Approximate values from a learned model for known or invented materials (not first-principles results):

We ran ML-r²SCAN on VGaZn (P-62m) and found that its reflectivity at 450 nm is 51.6 %.
When orthorhombic Hf-Mg-Bi compound Hf2MgBi (No. 38) is calculated with ML-r²SCAN, the lowest bare plasma energy over all polarisations is 2.25 eV.
We ran ML-r²SCAN on hexagonal La-Ru-In-Sn compound La3RuIn3Sn2 (No. 189) and found that its real part of the dielectric constant at a wavelength of 633 nm is 10.3.
We ran ML-r²SCAN on tetragonal Ta-Ni-Zn compound TaNi3Zn2 (No. 123) and found that its volume-normalised absorption cross-section of a small spherical particle in water over 400–700 nm is 19.3 μm²/μm³.
When Ni7GaBi2As2 (I4/mmm) is calculated with ML-r²SCAN, the largest site-resolved magnetic moment is 0.236 μ_B.
When trigonal HgPbTeO6 (No. 163) is calculated with ML-r²SCAN shifted to the HSE06 gap, the direct absorption coefficient at 589 nm is 1.1 per μm.
We ran ML-r²SCAN on the (01-1) surface of KGdW2O8 (P-1) and found that its energy of filled surface states above the top of the valence band is 0.251 eV.
When Ba3ScSn2S9 (P-3m1) is calculated with ML-r²SCAN, the bulk resistivity times mean free path along the axis where the product is largest is 86 ×10⁻¹⁶ Ω m².
When Rb9Na6Ge20Au5 (Fmmm) is calculated with ML-r²SCAN, the average phonon frequency is 116 1/cm.
When tetragonal Zr-Cu-Au compound Zr2CuAu (No. 99) is calculated with ML-r²SCAN, the lowest bare plasma energy over all polarisations is 4.13 eV.
When trigonal KLiTeCl6 (No. 149) is calculated with ML-r²SCAN+rVV10 shifted to the HSE06 gap, the refractive index for 589 nm light polarised normal to the c axis is 2.06.
When a-Si-B-O-N (cation ratio Si:B = 75:25, N/(N+O) = 0.4) is calculated with ML-r²SCAN with HSE06's shift (remark: a learned potential made the glass; this method failed a lab check), the index of refraction at 633 nm is 1.671.
We ran ML-r²SCAN shifted to the HSE06 gap + spin-orbit coupling on MgPt(CN)4 (P42/mcm) and found that its refractive index for 589 nm light polarised normal to the c axis is 1.64.
When tetragonal terbium niobium silver germanide (Tb2Nb3AgGe4) (No. 115) is calculated with ML-r²SCAN, the imaginary dielectric function ε2 (interband only) at 1 eV is 28.3.
When CaP4O11 (P21/c) is calculated with ML-r²SCAN shifted to the HSE06 gap, the ideal PCE at 0.5 μm absorber thickness (direct transitions only) is 0.0 %.
When monoclinic Ga22Si3Ni2Ag14Sn7 (No. 12) is calculated with ML-r²SCAN, the Curie-Weiss temperature θCW is 68 K.